amorphous Al-Si-La-O (cation ratio Al:Si:La = 55:33:12) was studied in ML-r2SCAN+rVV10 (remark: a learned potential made the glass), where its average cation coordination equals 4.61. amorphous La66Ti22Y12 oxide was studied in ML-r2SCAN+rVV10 (remark: a learned potential made the glass), where its average cation coordination equals 6.42. Within ML-r2SCAN+rVV10, amorphous Zn-doped SiO$_2$ (4 cation % Zn) (remark: a learned potential made the glass) is found to have an average cation coordination of 3.97. Within ML-r2SCAN+rVV10, amorphous Te-Sc-Zr-O (cation ratio Te:Sc:Zr = 70:20:10) (remark: a learned potential made the glass) is found to have an average cation coordination of 4.58. Within ML-r2SCAN+rVV10, amorphous Ta$_{32.35}$Si$_{0.67}$Ba$_{0.67}$O$_{33.15}$N$_{33.15}$ (remark: a learned potential made the glass) is found to have an average cation coordination of 5.41. Within ML-r2SCAN+rVV10, amorphous Si$_{24.6}$Al$_{13.9}$O$_{44.3}$N$_{17.2}$ (remark: a learned potential made the glass) is found to have an average cation coordination of 4.10. Within ML-r2SCAN+rVV10, amorphous Si$_{19.4}$La$_{10.1}$Zr$_{6.2}$B$_{3.1}$O$_{41.6}$N$_{19.6}$ (remark: a learned potential made the glass) is found to have an average cation coordination of 5.03. Within ML-r2SCAN+rVV10, amorphous Si-Zr-Al-Ti-O (cation ratio Si:Zr:Al:Ti = 43:28:20:9) (remark: a learned potential made the glass) is found to have an average cation coordination of 4.74.